Estimates, from a fitted model

Slide 4: Rb2Na2SiO4 at a glance
ML-estimated bandgap: 5.69 electronvolts

Slide 4: LiPrSe2 at a glance
ML-estimated bandgap: 2.66 electronvolts

Slide 4: F7KV2 at a glance
ML-estimated bandgap: 3.87 electronvolts

Slide 4: Al0.92Zn0.08N at a glance
ML-estimated bandgap: 4.89 electronvolts

Slide 4: CaHf2In2Se8 at a glance
ML-estimated bandgap: 1.36 electronvolts

Slide 4: CuN2Ti at a glance
ML-estimated bandgap: 0.22 electronvolts

Slide 4: Ce2Te2.99Se0.01 at a glance
ML-estimated bandgap: 0.97 electronvolts

Slide 4: Ga0.5B0.5N at a glance
ML-estimated bandgap: 5.69 electronvolts

Slide 4: Zn0.97Hg0.03Se at a glance
ML-estimated bandgap: 1.79 electronvolts

Slide 4: BeI1.98N0.02 at a glance
ML-estimated bandgap: 4.36 electronvolts

Slide 4: IO2SbSr (I4/mmm, tetragonal) at a glance
ML-estimated bandgap: 3.20 electronvolts

Slide 4: Al0.9In0.1N at a glance
ML-estimated bandgap: 4.60 electronvolts